Estimates, from a fitted model

For each compound: ML-estimated band gap [electronvolts]; ML-estimated bulk modulus B [GPa]; ML-estimated Debye θ [K]; ML-estimated highest zone-centre phonon frequency [cm⁻¹]
KGeBr2.74Cl0.26 | 2.9, 12, 143, 258
N0.4Li0.6 | 1.8, 56, 695, 958
CuAl0.99In0.01Br4 | 4.2, 16, 155, 391
La2MnZn0.75Mg0.25O6 | 2.1, 150, 414, 682
Ba2P2S7 | 3.7, 27, 223, 608
ZnSe0.71S0.29 | 2.8, 69, 288, 296
BaTa2Nb2O11 | 3.3, 110, 365, 960
AgLuS2 | 2.6, 66, 213, 291
TbBi2BrS4 | 1.4, 45, 208, 289
CdInSbSe | 0.63, 48, 186, 194
Ag0.92Cu0.08AlGeSe4 | 2.1, 39, 219, 363
Cs2I6Ir | 1.4, 12, 96.4, 181
In0.97Ga0.03N | 1.0, 130, 391, 598
Y2.11Sc1.89S6 | 2.2, 78, 348, 358
Sr8.007Sc0.6359Ge2.043Bi7.3131Se24 | 0.79, 41, 194, 240
Al0.015Sn0.985Se2 | 1.2, 32, 180, 267